Learned estimates of DFT results (not first-principles results)

[ML-r2SCAN+rVV10] Pb(111) on BeO(11−20) (wurtzite structure) (remark: this method failed a lab check): work of interfacial separation per unit area = 0.33 J m-2
[ML-r2SCAN+rVV10] amorphous B0.37W0.33La0.15Bi0.15OxNy (N/(N+O) = 0.42) (remark: a learned potential made the glass): formation energy E_f = -1.80 eV per atom
[ML-r2SCAN] TaCu2 (I4/mmm, #139), neutral Cu monovacancy, copper chemical potential at its upper limit: defect formation energy = 1.35 eV
[ML-r2SCAN] Be4GeSi (Cmmm), (001) surface: work function Φ = 4.59 eV
[ML-r2SCAN] AuTaF6 (R-3, #148): effective hole mass = 5.6 m_0
[ML-r2SCAN+U] CrWAsO6 (P-31c, #163): electron band mass = 1.25 m_0
[ML-r2SCAN] VWSi2 (P4/nmm, #129), one vanadium and one tungsten atom with their lattice sites swapped, charge: 0: formation energy of a close antisite pair = -0.05 eV
[ML-r2SCAN with HSE06 band edges] FeCo2Ga on diamond(001) (remark: this method failed a lab check): barrier height ΦBn = 4.26 eV